Estimates, from a fitted model

For each compound: ML-estimated modulus of rigidity [GPa]; ML-estimated formation enthalpy [eV/atom]; ML-estimated bulk modulus [GPa]; ML-estimated highest zone-center phonon frequency [cm-1]; ML-estimated volume per atom [Å³]
Cu2Ga0.02Ge0.98Se3 (Imm2): 22.9 -0.30 52 280 21.7
Hf1.04Ni0.159Rh0.901P0.9: 90 -1.2 207 390 15.00
Nb0.87B1.2O0.8: 162 -1.6 266 830 9.78
CsNbGe3O9: 37.6 -2.2 66 990 15.94
SbP3: 25.2 -0.03 37.7 430 21.7
SrMgSi: 34.8 -0.45 46.0 290 25.4
FeCoPt: 73 -0.18 204 250 12.97
FeBCo2: 101 -0.25 234 580 9.60
Pd7Rh: 55 0.01 194 220 14.66
Ti0.74Zr0.26O2: 82 -3.4 176 810 10.74
gadolinium disulfide: 43.7 -2.0 86 380 20.7
Ca2.99Mg0.01Fe1.98Al0.02Si3O12: 89 -3.0 156 960 10.96
V0.25In0.75: 44.9 0.02 75 220 20.7
B4N: 210 -0.45 213 1300 7.24
Fe2AlSi2: 107 -0.39 161 520 12.37
Na2Ga0.33Si0.67Se3: 11.2 -1.0 26.6 470 25.0
Hg3Sb1.99S0.01: 10.6 0.03 39.3 160 27.7
MnGaHO4: 85 -1.8 161 1600 9.10
Zr5HfC6: 172 -1.1 223 590 13.06
Mo0.99Ti0.01: 126 -0.03 263 270 15.51
Li3Mn2SbO6: 59 -2.1 115 650 10.06
Mg3P1.99Te0.01: 31.3 -0.8 61 380 21.7
CaMnC2O6: 41.2 -2.2 95 1400 11.10
Ba0.92Ni4Sb3.82Sn8.18: 40.1 -0.33 81 200 22.9